{"compound": "rhombohedral NaInS2(10-11)/cubic RbCl(100)", "method": "ML-r2SCAN+rVV10", "remark": "this method failed a lab check", "W_sep [J/m²]": 0.30}